Machine-learning estimates for materials that may not exist (not simulated directly):

ML-HSE06 + SOC gives the interface of Al$_x$Ga$_{1-x}$Sb (x = 0.375) with In$_{0.875}$Ga$_{0.125}$As$_{0.75}$Sb$_{0.25}$, strained to GaSb (001) (remark: this method failed a lab check) a CBO (In$_{0.875}$Ga$_{0.125}$As$_{0.75}$Sb$_{0.25}$ − Al$_{0.375}$Ga$_{0.625}$Sb) of -1.16 eV. ML-HSE06 + SOC gives the interface of GaAs$_{1-x}$Sb$_x$ (x = 0.75) with In$_x$Al$_{1-x}$As (x = 0.0625), strained to GaAs (110) (remark: this method failed a lab check) a CBO (In$_{0.0625}$Al$_{0.9375}$As − GaAs$_{0.25}$Sb$_{0.75}$) of 0.09 eV. ML-HSE06 + SOC predicts that the interface of Si with Si$_{1-x}$Ge$_x$ (x = 0.1875), strained to Ge (110) (remark: this method failed a lab check) has a CBO (Si$_{0.8125}$Ge$_{0.1875}$ − Si) of 0.11 eV. ML-HSE06 + SOC gives In0.3125Al0.125Ga0.5625As0.25P0.75/In0.3125Al0.1875Ga0.5As on GaAs(001) (remark: this method failed a lab check) a CBO (In$_{0.3125}$Al$_{0.1875}$Ga$_{0.5}$As − In$_{0.3125}$Al$_{0.125}$Ga$_{0.5625}$As$_{0.25}$P$_{0.75}$) of -0.33 eV. ML-HSE06 + SOC gives the interface of In$_{0.4375}$Ga$_{0.5625}$As$_{0.4375}$Sb$_{0.5625}$ with Al$_x$Ga$_{1-x}$Sb (x = 0.1875), strained to GaSb (001) (remark: this method failed a lab check) a CBO (Al$_{0.1875}$Ga$_{0.8125}$Sb − In$_{0.4375}$Ga$_{0.5625}$As$_{0.4375}$Sb$_{0.5625}$) of 0.62 eV. ML-HSE06 + SOC gives the interface of In$_{0.125}$Al$_{0.5625}$Ga$_{0.3125}$P with AlAs, strained to In$_{0.3125}$Ga$_{0.6875}$As (001) (remark: this method failed a lab check) a CBO (AlAs − In$_{0.125}$Al$_{0.5625}$Ga$_{0.3125}$P) of 0.19 eV. ML-HSE06 + SOC gives Sn/In0.375Ga0.625As on Ge(110) (remark: this method failed a lab check) a CBO (In$_{0.375}$Ga$_{0.625}$As − Sn) of -0.08 eV. ML-HSE06 + SOC predicts that the interface of In$_{0.125}$Al$_{0.8125}$Ga$_{0.0625}$N with Cd$_x$Zn$_{1-x}$O (x = 0.1875), strained to GaN (0001) (remark: this method failed a lab check) has a CBO (Cd$_{0.1875}$Zn$_{0.8125}$O − In$_{0.125}$Al$_{0.8125}$Ga$_{0.0625}$N) of -1.36 eV. ML-HSE06 + SOC predicts that Al0.75Ga0.25P/In0.1875Al0.8125As0.625P0.375 on GaAs(001) (remark: this method failed a lab check) has a CBO (In$_{0.1875}$Al$_{0.8125}$As$_{0.625}$P$_{0.375}$ − Al$_{0.75}$Ga$_{0.25}$P) of 0.30 eV. ML-HSE06 + SOC predicts that the interface of In$_{0.5625}$Al$_{0.1875}$Ga$_{0.25}$P with AlAs$_{1-x}$P$_x$ (x = 0.8125), strained to InP (001) (remark: this method failed a lab check) has a CBO (AlAs$_{0.1875}$P$_{0.8125}$ − In$_{0.5625}$Al$_{0.1875}$Ga$_{0.25}$P) of -0.29 eV. ML-HSE06 + SOC gives the interface of Al$_{0.9375}$Ga$_{0.0625}$As$_{0.1875}$Sb$_{0.8125}$ with In$_{0.1875}$Ga$_{0.8125}$P$_{0.125}$Sb$_{0.875}$, strained to InAs (001) (remark: this method failed a lab check) a CBO (In$_{0.1875}$Ga$_{0.8125}$P$_{0.125}$Sb$_{0.875}$ − Al$_{0.9375}$Ga$_{0.0625}$As$_{0.1875}$Sb$_{0.8125}$) of -0.50 eV. ML-HSE06 + SOC gives the interface of In$_x$Ga$_{1-x}$As (x = 0.1875) with AlAs$_{0.1875}$P$_{0.5625}$Sb$_{0.25}$, strained to GaAs (110) (remark: this method failed a lab check) a CBO (AlAs$_{0.1875}$P$_{0.5625}$Sb$_{0.25}$ − In$_{0.1875}$Ga$_{0.8125}$As) of 0.07 eV. ML-HSE06 + SOC gives InP0.6875Sb0.3125/In0.1875Al0.8125As0.25Sb0.75 on GaSb(001) (remark: this method failed a lab check) a CBO (In$_{0.1875}$Al$_{0.8125}$As$_{0.25}$Sb$_{0.75}$ − InP$_{0.6875}$Sb$_{0.3125}$) of 0.97 eV. ML-HSE06 + SOC predicts that the interface of InAs$_{1-x}$Sb$_x$ (x = 0.375) with InP$_{1-x}$Sb$_x$ (x = 0.25), strained to InP (110) (remark: this method failed a lab check) has a CBO (InP$_{0.75}$Sb$_{0.25}$ − InAs$_{0.625}$Sb$_{0.375}$) of 0.20 eV. ML-HSE06 + SOC gives the interface of In$_x$Al$_{1-x}$P (x = 0.5) with Al$_{0.3125}$Ga$_{0.6875}$As$_{0.75}$Sb$_{0.25}$, strained to AlP (001) (remark: this method failed a lab check) a CBO (Al$_{0.3125}$Ga$_{0.6875}$As$_{0.75}$Sb$_{0.25}$ − In$_{0.5}$Al$_{0.5}$P) of 0.20 eV. ML-HSE06 + SOC predicts that Zn0.3125Cd0.6875Se/Hg0.25Mg0.75S0.3125Se0.6875 on InP(001) (remark: this method failed a lab check) has a CBO (Hg$_{0.25}$Mg$_{0.75}$S$_{0.3125}$Se$_{0.6875}$ − Zn$_{0.3125}$Cd$_{0.6875}$Se) of 0.27 eV.